Estimates from a network trained on simulations for known or invented materials (not simulated directly).

* orthorhombic Mg₃Te₂S (Imm2), neutral missing magnesium atom, Mg-rich: ML-r²SCAN+rVV10 formation energy E_f 4.6 eV
* monoclinic CeZrS₄ (cerium zirconium sulfide) (P2/c), neutral missing sulfur atom, S-rich: ML-r²SCANh formation energy E_f 1.7 eV
* Ca2LaAgSe4 (P2/m), neutral Ag vacancy, Ag-rich: ML-r²SCAN+rVV10 formation energy E_f 0.6 eV
* trigonal magnesium tantalate (MgTa₂O₆) (P-31m), neutral missing tantalum atom, Ta-rich: ML-DFT (r2SCAN) formation energy E_f 15.6 eV
* cubic MgSb₃C (Pm-3m), neutral missing magnesium atom, Mg-rich: ML-DFT (r2SCAN) formation energy E_f 0.9 eV
* orthorhombic Rh₂B (rhodium boride) (Fddd), neutral missing boron atom, B-rich: ML-DFT (r2SCAN) formation energy E_f 1.5 eV
* hexagonal magnesium metagermanate (MgGeO₃) (P6₃/mmc), neutral missing magnesium atom, Mg-rich: ML-DFT (r2SCAN) formation energy E_f 9.2 eV
* monoclinic copper molybdate (CuMoO₄) (P2/c), neutral missing oxygen atom, O-rich: ML-DFT (r2SCAN) formation energy E_f 2.6 eV
* monoclinic AgCu₃Mo₂Se₈ (silver copper molybdenum selenide) (C2), neutral missing copper atom, Cu-rich: ML-DFT (r2SCAN) formation energy E_f 1.3 eV
* Pd5Pb3 (P2/c), neutral Pd vacancy, Pd-rich: ML-DFT (r2SCAN) formation energy E_f 0.2 eV
* orthorhombic Mg₂ZnS₃ (magnesium zinc sulfide) (Imm2), neutral missing sulfur atom, S-rich: ML-r²SCAN+rVV10 formation energy E_f 4.4 eV
* monoclinic Mg₉As₄P₄S₃ (P2₁/c), neutral missing sulfur atom, S-rich: ML-r²SCAN+rVV10 formation energy E_f 5.0 eV